About these data: all values are estimated by a machine-learned model of the named method and are neither calculated nor measured. Some random noise has been added.

The relaxed work of separation (cost per unit area of detaching the film, with the impurity on the more favourable face) that estimated r2SCAN+rVV10 assigns to an interface holding F at 9.8 atoms per nm² between Ta(110) and MoSi2(001) (molybdenum disilicide structure) (remark: this method has passed no lab check, and failed one on pairs that react) is 0.47 J/m².
Evaluating the relaxed work of separation (cost per unit area of detaching the film, with the impurity on the more favourable face) for the La(111)/anti-rutile-type Ti2N(101) interface with a sheet density of 9.7e14 H atoms per cm² (remark: not checked against measurements) with estimated r2SCAN gives 2.0 J/m².
Going by estimated r2SCAN, the relaxed work of separation for the Pt(111)/Al2O3(0001) (corundum structure) junction incorporating B at 2.6 atoms per nm² (remark: not checked against measurements) should be 1.7 J/m2.
As for an overlayer of Sb(0001) on anti-CdI2-type Ta2C(01-11) with a sheet density of 1.2e15 Zr atoms per cm² at the buried interface (remark: not checked against measurements), the relaxed interfacial work of separation with estimated r2SCAN comes out at 3.1 J/m².
When Ca(111)/Al-ended 211 MAX-type V2AlC(0001) with 9.6 atoms of F per square nanometre between film and substrate (remark: this method has passed no lab check, and failed one on pairs that react) is treated with estimated r2SCAN+rVV10, the work of separation is about 1.56 J/m2.
Result for a single F interstitial attached to the Be3V complex in Si, estimated HSE06 level, interstitial binding energy (relative to the existing neutral cluster and a distant neutral interstitial, positive if bound): 3.2 eV.
Estimated r2SCAN predicts the bulk-to-interface transfer energy (dopant energy at the best interface site minus that in the semiconductor) for Se on the Si sublattice at the ScPt3 (relaxed from COD 1523300)/Si(001) interface (remark: an idealized interface) to be -1.49 eV.
The dopant segregation energy that estimated r2SCAN assigns to the Nb3Ge/SiGe(110) heterointerface hosting one Ru atom in an interstitial position (remark: an idealized interface) is -2.5 eV.
The estimated HSE06 data give the capture energy (drop in energy on adding one neutral interstitial to the neutral cluster) for the C2V cluster in germanium with the Li interstitial attached as 2.6 eV.
The interfacial segregation energy obtained with estimated r2SCAN for a single Mn interstitial at the boundary between Si(111) and a film of CrGe (remark: an idealized interface) is -2.2 eV.
Our estimated r2SCAN estimate of the work of adhesion (energy per area to part the interface into relaxed surfaces, leaving the impurity where the energy is lower) for a layer of Ba(110) on a substrate of TiC(110) (rock salt structure) with 1.9 atoms of N per square nanometre sandwiched between them (remark: not checked against measurements) is 1.8 J/m².
Applied to an extra Nb atom between lattice sites located at the Si(110)/Pd2Ga boundary (remark: an idealized interface), estimated r2SCAN gives the energy of segregation (dopant at the optimal interface site minus dopant in the semiconductor) as -2.18 eV.
The interfacial work of separation (both surfaces relaxed, impurity retained by the one that binds it more strongly) for the AgMg(110)/In2O3(110) (bixbyite structure) stack with S at 1/4 monolayer coverage between the layers (remark: not checked against measurements), according to estimated r2SCAN, is 1.65 J/m2.
In the case of YSi(111) (CrB structure) covered first with 7.4 atoms/nm² of F and then with Cr(110) (remark: not checked against measurements), the relaxed separation work (lower of the values for leaving the impurity on the film or on the substrate) from estimated r2SCAN is 2.0 J/m².
